Surrogate-model predictions

With ML-estimated r²SCAN+rVV10, we obtain for RuAl(110) on Ti-ended Ti2GaC(0001) (211 MAX structure) (remark: this method has passed no lab check, and failed one on pairs that react) a work of separation of 5 J/m².

Calculations on MAX-phase V₂GaC(0001) grown on cubic LaSb(100) with ML-estimated r²SCAN+rVV10 yield a work of separation of 2.51 J/m².

With ML-estimated r²SCAN+rVV10, we obtain for cubic Ti₂C(100) grown on zinc-blende ZnTe(100) (remark: this method failed a lab check: work of separation) a work of separation of 1.56 J/m².

With ML-estimated r²SCAN+rVV10, we obtain for 4H SiC(0001)A on R-3m NiBr2(0001) a work of separation of 0.39 J/m².

Calculations on Ir(001) on ZrSiO4(101) (zircon structure) with ML-estimated r²SCAN+rVV10 (remark: this method failed a lab check: a work of adhesion's change between two substrates) yield a work of separation of 1.6 J/m².

With ML-estimated r²SCAN+rVV10, we obtain for cubic TiN(100) grown on hexagonal Pd₂Ge(10-10) a work of separation of 1.93 J/m².

With ML-estimated r²SCAN+rVV10, we obtain for Fm-3m PbSe(100) on F-43m TiNiSn(110) a work of separation of 1.5 J/m².

Calculations on rhombohedral BiAlO₃(11-20) grown on orthorhombic Sb₂S₃(100) with ML-estimated r²SCAN+rVV10 yield a work of separation of 0.61 J/m².